These calculated values have been blurred a little, so none is exact

o-HfO2 (Pca21), Sc–Zr defect pair (Sc_Hf–Zr_Hf) / approximate hybrid DFT (HSE06) / trap level Et − Ev (+1/0): 0.45 eV